Surrogate-model predictions

Formula; Functional; Remark; Ideal work of separation [J/m^2]
Pt (100) on TiSi (001); surrogate r²SCAN+rVV10; -; 4.88
Pm-3n Mo3Ge(111) on Fd-3m TiW(111) [bcc (111)]; surrogate r²SCAN+rVV10; -; 4.71
Mo3B2 (100) on CdTe (110); surrogate r²SCAN+rVV10; this method failed a lab check: work of separation; 1.68
ZrB2 (0001) on Fe (110); surrogate r²SCAN+rVV10; -; 5.13
Fd-3m MgRh2O4(100) on F-43m ZnTe(100); surrogate r²SCAN+rVV10; -; 2.35
SrHg (111) on LaInO3 (110); surrogate r²SCAN+rVV10; this method failed a lab check: work of separation; 1.61
Sb (0001) on HoTl (110); surrogate r²SCAN+rVV10; -; 1.13
Nb2Se3 (10-1) on SrWO4 (101); surrogate r²SCAN+rVV10; this method failed a lab check: work of separation; 0.48